Surrogate-model predictions

According to ML-estimated r2SCAN+rVV10, Ni3Sn4(001)/LiRhO2(10-14) (remark: this method failed a lab check: work of separation) has a work of separation of 1.71 J/m².
According to ML-estimated r2SCAN+rVV10, SrSi6N8(100)/SrTe(100) has a work of separation of 1.29 J/m².
According to ML-estimated r2SCAN+rVV10, PdTe(10-10)/LiO(10-10) (remark: this method failed a lab check: work of separation) has a work of separation of 0.3 J/m².
According to ML-estimated r2SCAN+rVV10, P63/mmc Os(0001) on I4/mcm Mo5Si3(101) has a work of separation of 5.44 J/m².
According to ML-estimated r2SCAN+rVV10, Pb2ZrTiO6(100) [perovskite (110)]/orthorhombic BaTiO3(010) has a work of separation of 2.75 J/m².
At the ML-estimated r2SCAN+rVV10 level, YMg(111)/RuTe2(111) (remark: this method failed a lab check: work of separation) shows a work of separation of 3.37 J/m².
According to ML-estimated r2SCAN+rVV10, NiAl(110) on RhSi(110) (FeSi structure) (remark: this method has passed no lab check, and failed one on pairs that react) has a work of separation of 2.82 J/m².
At the ML-estimated r2SCAN+rVV10 level, P-6m2 TaN(10-10) on Pm-3m SmRh(110) shows a work of separation of 2.54 J/m².
At the ML-estimated r2SCAN+rVV10 level, β-W(110)/AlInP2(112) [zincblende (110)] (remark: this method failed a lab check: work of separation) shows a work of separation of 3.06 J/m².
At the ML-estimated r2SCAN+rVV10 level, Pm-3m FeNi3(100) on Fm-3m Al(111) shows a work of separation of 4.65 J/m².
At the ML-estimated r2SCAN+rVV10 level, Rh(111) on LiYF4(112) (scheelite structure) (remark: this method failed a lab check: a work of adhesion's change between two substrates) shows a work of separation of 0.59 J/m².
According to ML-estimated r2SCAN+rVV10, CrB(010)/Te(10-10) (remark: this method failed a lab check: work of separation) has a work of separation of 2.8 J/m².
According to ML-estimated r2SCAN+rVV10, Cmcm CaAg(001) on Immm Ti3B4(001) has a work of separation of 1.54 J/m².
According to ML-estimated r2SCAN+rVV10, TiAl(110)/Cu3Al(021) has a work of separation of 3.07 J/m².
According to ML-estimated r2SCAN+rVV10, MoC(11-20)/Sn(100) has a work of separation of 2.47 J/m².
According to ML-estimated r2SCAN+rVV10, LaZn5(10-10)/YB4(100) has a work of separation of 2.47 J/m².
According to ML-estimated r2SCAN+rVV10, Cmce Ga(001) on P4/mmm NbRu(111) has a work of separation of 3.88 J/m².
At the ML-estimated r2SCAN+rVV10 level, Ta6S(001)/DyH2(110) shows a work of separation of 2.53 J/m².
According to ML-estimated r2SCAN+rVV10, TiSe2(0001)/HgIn(01-12) has a work of separation of 0.63 J/m².
According to ML-estimated r2SCAN+rVV10, P43212 Cu2S(102) on Fm-3m ThO2(111) has a work of separation of 0.88 J/m².
At the ML-estimated r2SCAN+rVV10 level, TiS3(001)/RbLuO2(10-14) shows a work of separation of 0.5 J/m².
According to ML-estimated r2SCAN+rVV10, F-43m BeTe(110) on I-42m Cu2CdGeSe4(001) has a work of separation of 0.3 J/m².
At the ML-estimated r2SCAN+rVV10 level, P63mc MoN(10-10) on Pnma IrGe(001) shows a work of separation of 2.74 J/m².
At the ML-estimated r2SCAN+rVV10 level, IrSi(010)/As(0001) shows a work of separation of 1.64 J/m².
At the ML-estimated r2SCAN+rVV10 level, GaAs(110)/AgInO2(01-12) shows a work of separation of 0.72 J/m².
According to ML-estimated r2SCAN+rVV10, TiB2(0001)/monoclinic BiVO4(110) (remark: this method failed a lab check: work of separation) has a work of separation of 3.72 J/m².
According to ML-estimated r2SCAN+rVV10, GaP(110)/Bi2SiO5(110) has a work of separation of 1.31 J/m².
At the ML-estimated r2SCAN+rVV10 level, the Sn-ended 211 MAX-type Ti2SnC(0001)/Ba(110) interface (remark: this method has passed no lab check, and failed one on pairs that react) shows a work of separation of 2.06 J/m².
According to ML-estimated r2SCAN+rVV10, P63/mmc Li3P(0001) on F-43m BeSe(100) has a work of separation of 1.13 J/m².
At the ML-estimated r2SCAN+rVV10 level, Ba2PCl(10-14)/Te2SO7(010) shows a work of separation of 0.56 J/m².
According to ML-estimated r2SCAN+rVV10, P21/c Pt5Se4(001) on Fddd InOF(011) (remark: this method failed a lab check: work of separation) has a work of separation of 0.62 J/m².
According to ML-estimated r2SCAN+rVV10, CoGe(100)/Ru(0001) has a work of separation of 3.91 J/m².